Estimates, from a fitted model

compound | ML-estimated band gap [eV]
cubic Rb2SnBr5.64I0.36 (space group Fm-3m) is 2.45
Hf0.58Ti0.42Se2 is 0.38
Ag2Al2GeSe6 is 2.25
SnS0.41Se0.59 is 0.95
Y2MnSeO6 is 3.09
Zn0.03As0.97 is 0.87
RbSn1.98Zr0.02Br5 is 3.13
strontium nitride is 0.99
Fe1.93Cu0.07O3 is 2.21
Cs3Sb2Br7.1I1.9 is 2.36
Rb1.54Cu0.4Ti7.6O16 is 2.75
CuSbPbS1.95Se1.05 is 1.07
TeH9PC3Br2 is 2.97
ZnC2(SN)2 is 4.17
MgSc2Ga6S13 is 2.63
Mg3S4Zn is 4.49
Ba3Bi4Se9 is 0.66
Ge0.84TePb0.16 is 0.54
Zn0.44Mn0.56Ga2Se4 is 2.45
Au3FNi5O9 is 2.00
CsPd2I5 is 1.24
Co4Pd2WPb2O15 is 1.19
Zn(NO3)2 is 4.50
AgAl0.04Ga0.96O2 is 2.58